Estimates only: a machine-learned model predicted what each named method would give, and no value below is a calculation or measurement. Some random noise has been added.

Applied to the Ag–As complex (Ag_i–As_O) in beta-Ga2O3, surrogate HSE06 gives the binding energy Eb (> 0 is attractive) for neutral defects as 1.61 eV.
Q: What is the surrogate HSE06 pairing energy for neutral defects (positive means attraction) for a ruthenium–vacancy defect pair (Ru_i–V_Ga) in alpha-GaN? A: 8.7 eV.
The complex binding energy for neutral pair from neutral constituents (positive if bound) that surrogate HSE06 assigns to a nearest-neighbor Nb(Si)–Y(Si) pair in 4H-SiC (P63mc) is about 3.3 eV.
The complex binding energy (neutral pair from neutral constituents, > 0 is attractive) for the complex formed by Be-site Ag and interstitial S in wurtzite beryllia, according to surrogate HSE06, is 2.4 eV.
In surrogate HSE06, the binding energy (positive if they attract) (between neutral defects) associated with the complex formed by an iron interstitial and arsenic incorporated on the oxygen sublattice in sinoite (Si2N2O) is 4.39 eV.
Within the surrogate HSE06 approximation, the binding energy Eb for neutral pair from neutral constituents (positive if bound) for Bi on In's site next to H on O's site in InGaZnO4 (P2/m, an ordered alloy) takes the value 1.9 eV.
The binding energy of the complex for neutral pair from neutral constituents (isolated defects minus complex) for P on Hf's site next to interstitial Au in HfO2 (Pca21), according to surrogate HSE06, is 5.37 eV.
Question: For the La_Sn-Cuᵢ complex in α-SnO (P4/nmm, no. 129), what is the binding energy (positive if they attract) (between neutral defects) in surrogate HSE06? Answer: about 0.74 eV.
The short answer is that the surrogate HSE06 E_bind for neutral pair from neutral constituents (energy cost of separating the pair) for the aluminum-ruthenium pair (Alᵢ–Ruᵢ) in C-type Sc₂O₃ is 0.72 eV.
For the association energy (neutral defects, energy released on pairing) for a Hf_Sc-Nb_Sc pair in C-type Sc2O3, the surrogate HSE06 value is 0.0 eV.
In surrogate HSE06, the neutral-state binding energy associated with La at a site normally held by Mo adjacent to an added Nb atom on top of the layer in ML MoSe2 is 3.8 eV.
Applied to the arsenic-tungsten pair (As_Sn–W_i) in rutile SnO2, surrogate HSE06 gives the binding energy (positive if they attract) (between neutral defects) as about 1.8 eV.
According to surrogate HSE06, the pair binding energy (isolated defects minus complex) for neutral pair from neutral constituents for Ga on Zn's site next to N on Se's site in zinc-blende ZnSe (F-43m) equals 3.2 eV.
Surrogate HSE06 pair binding energy for neutral defects (positive = bound) for an oxygen monovacancy neighboring chlorine incorporated on the oxygen sublattice in monoclinic zirconia (P21/c): 0.4 eV.
